Q: What does ML-DFT (r2SCAN) give for TaSiNiCu [F-43m]?
A: The max. atomic-sphere spin moment ms is 0.32 μB.

Task: estimate the ML-DFT (r2SCAN) result for RbFrY2Mo4O16 [C2/c].
Answer: energy difference between the first and second conduction bands 0.01 eV

Q: What does ML-DFT (r2SCAN) give for the Hf-Zr-Y compound HfZr2Y6 [P6/mmm]?
A: The lowest plasmon energy is 12.0 eV.

Task: estimate the ML-DFT (PBEsol) result for La7FeCoSi5 [I4/mmm].
Answer: abs(P(EF)) 4.3 %

Task: estimate the ML-DFT (r2SCAN) result for ordered Ta0.8Nb1.2InCo2Bi [I-42d].
Answer: energy offset between the first and second valence bands 0.007 eV

Q: What does ML-r²SCAN + SOC give for cesium rubidium cadmium bromide (CsRb2CdBr5) [Immm]?
A: The conduction band spin-splitting energy is 0.0 meV.

Task: estimate the ML-DFT (r2SCAN) result for Ti2Br2F [I4/mmm].
Answer: lower limit of lattice thermal conductivity 0.519 W/m-K

Task: estimate the ML-DFT (r2SCAN) result for manganese germanide (Mn13Ge3) [P4mm].
Answer: slope of ln(magnetic moment) vs. ln(volume) 0.98